Rough figures, taken from calculations and perturbed at random.

The unrelaxed W_sep for the 1L-α-In2Se3 (tetrahedral In down)/PtTe interface, according to approximate r²SCAN+rVV10, is about 0.99 J m⁻².
As for the 1L-phosphorene/Fe(110) interface (remark: the sheet didn't stay whole), the unrelaxed W_sep with approximate r²SCAN+rVV10 comes out at about 3.8 J m⁻².
Approximate r²SCAN predicts the rigid work of separation for a-ZrO2 with a FeMo overlayer (remark: a learned potential made the glass) to be about 2.8 J m⁻².
System: monolayer h-BN on Zr(0001); functional: approximate r²SCAN+rVV10; unrelaxed W_sep: about 1.5 J m⁻².
Note on the 1L-WSe2/CoSi2(111) interface: unrelaxed W_sep with approximate r²SCAN+rVV10 is about 0.26 J m⁻².
Using approximate r²SCAN+rVV10, we find that the unrelaxed W_sep for the 1L-Bi2Te3/Ni(111) interface is 1.4 J m⁻².
